CrHS2 (space group Pc) was studied in ML-r²SCAN+rVV10, where its average electron effective mass equals 1.60 m₀. AlPSe4 (space group P2_1/c) was studied in ML-r²SCAN+rVV10, where its average electron effective mass equals 1.01 m₀. Within ML-r²SCAN+rVV10, C9EuLi10N3O9 (space group P-1) is found to have an average electron effective mass of 21.8 m₀. Within ML-r²SCAN+rVV10, C10H14Cl4NiN4 (space group P4_2/mcm) is found to have an average electron effective mass of 9.4 m₀. BiFNb2O6 (space group Imma) was studied in ML-r2SCAN, where its average electron effective mass equals 0.81 m₀. Rb4EuBr6 (space group R-3c) was studied in ML-r²SCAN+rVV10, where its average electron effective mass equals 0.40 m₀. RbCu2Sc3Te6 (rubidium copper scandium telluride) (space group C2/m) was studied in ML-r²SCAN+rVV10, where its average electron effective mass equals 0.65 m₀. ammonium tetraborohydridoaluminate (space group Fddd) was studied in ML-r²SCAN+rVV10, where its average electron effective mass equals 1.20 m₀.